These calculated values have been blurred a little, so none is exact.

Using approximate HSE06 hybrid DFT, we find that the metastable (−/2−) defect level below the bottom of the conduction band for a substitutional zinc impurity at the aluminum site adjacent to a substitutional germanium impurity at the aluminum site (Zn_Al–Ge_Al) in AlN is about 0.63 eV.
Approximate HSE06 hybrid DFT puts the metastable (2−/3−) defect level below the bottom of the conduction band for an interstitial copper atom adjacent to a substitutional magnesium impurity at the silicon site (Cu_i–Mg_Si) in alpha-quartz SiO2 (remark: the host may rearrange around Mg_Si–Cu_i(-3); Mg_Si–Cu_i(-3) may not be converged; Mg_Si–Cu_i can rearrange into a lower defect) at 0.4 eV.
For reference, the approximate HSE06 hybrid DFT metastable (2−/3−) defect level below the bottom of the conduction band for Ga on Hf's site next to La on Zr's site in HfZrO4 (Pc, an ordered alloy) is about -0.04 eV.
The approximate HSE06 hybrid DFT result for the metastable (2+/+) defect level below the bottom of the conduction band of an oxygen monovacancy adjacent to a substitutional gallium impurity at the zinc site (V_O–Ga_Zn) in ZnO is about 1.55 eV.
Applied to an interstitial fluorine atom adjacent to a substitutional strontium impurity at the hafnium site (F_i–Sr_Hf) in monoclinic HfO2 (P21/c, no. 14) (remark: Sr_Hf–F_i can rearrange into a lower defect), approximate HSE06 hybrid DFT gives the metastable (2−/3−) defect level below the bottom of the conduction band as 3.65 eV.
With approximate HSE06 hybrid DFT, the metastable (0/−) defect level below the bottom of the conduction band for a substitutional gallium impurity at the aluminum site adjacent to a substitutional chlorine impurity at the oxygen site (Ga_Al–Cl_O) in α-Al2O3 (R-3c, no. 167) is about 2.1 eV.
The table lists the approximate HSE06 hybrid DFT metastable (−/2−) defect level below the bottom of the conduction band for a substitutional phosphorus impurity at the silicon site adjacent to a substitutional fluorine impurity at the oxygen site (P_Si–F_O) in HfSiO4 (I41/amd, no. 141) as about 1.81 eV.
Based on approximate HSE06 hybrid DFT, the metastable (2+/+) defect level below the bottom of the conduction band for a substitutional zirconium impurity at the hafnium site adjacent to a substitutional carbon impurity at the oxygen site (Zr_Hf–C_O) in m-HfO2 is estimated at 3.4 eV.
Within the approximate HSE06 hybrid DFT approximation, the metastable (2+/+) defect level below the bottom of the conduction band for a substitutional zinc impurity at the gallium site adjacent to a substitutional carbon impurity at the oxygen site (Zn_Ga–C_O) in β-Ga2O3 (C2/m, no. 12) takes the value 1.7 eV.
What does approximate HSE06 hybrid DFT give for the metastable (2−/3−) defect level below the bottom of the conduction band of a silicon monovacancy adjacent to a substitutional arsenic impurity at the silicon site (V_Si–As_Si) in alpha-quartz SiO2 (remark: As_Si–v_Si(-3) may not be converged)? 3.04 eV.
In approximate HSE06 hybrid DFT, the metastable (6+/5+) defect level below the bottom of the conduction band associated with N on O's site next to a vacancy of O in anatase TiO2 (I41/amd) (remark: a level of N_O–v_O may be missing) is 1.42 eV.
Method: approximate HSE06 hybrid DFT; property: metastable (+/0) defect level below the bottom of the conduction band; structure: a substitutional phosphorus impurity at the tellurium site adjacent to a substitutional nitrogen impurity at the tellurium site (P_Te–N_Te) in ZnTe (remark: a lower state of N_Te–P_Te(+1) may be missing); value: about 1.74 eV.
As for a silicon monovacancy adjacent to a substitutional boron impurity at the carbon site (V_Si–B_C) in 4H-SiC (remark: B_C–v_Si can rearrange into a lower defect), the metastable (3+/2+) defect level below the bottom of the conduction band with approximate HSE06 hybrid DFT comes out at 2.80 eV.
In the case of a carbon monovacancy adjacent to a substitutional oxygen impurity at the carbon site (V_C–O_C) in 4H-SiC, the metastable (4+/3+) defect level below the bottom of the conduction band from approximate HSE06 hybrid DFT is about 2.6 eV.
As for a substitutional scandium impurity at the hafnium site adjacent to a substitutional magnesium impurity at the hafnium site (Sc_Hf–Mg_Hf) in ordered Hf0.5Zr0.5O2 (Pc, no. 7, atomically ordered alloy), the metastable (−/2−) defect level below the bottom of the conduction band with approximate HSE06 hybrid DFT comes out at 3.86 eV.
Entry for a substitutional nitrogen impurity at the oxygen site adjacent to a substitutional arsenic impurity at the silicon site (N_O–As_Si) in α-quartz SiO2 (remark: the host may rearrange around As_Si–N_O(-2)): approximate HSE06 hybrid DFT metastable (−/2−) defect level below the bottom of the conduction band = about 2.2 eV.
For reference, the approximate HSE06 hybrid DFT metastable (0/−) defect level below the bottom of the conduction band for La on Al's site next to interstitial H in α-Al2O3 (R-3c) is about 3.13 eV.
